Values estimated by a neural network for known or invented materials (not first-principles results):

ML-r²SCAN run on a-SiLaTiOxNy (Si:La:Ti = 73:22:5, O:N = 95:5) (remark: a learned potential made the glass) finished: form. energy = -3.00 eV/atom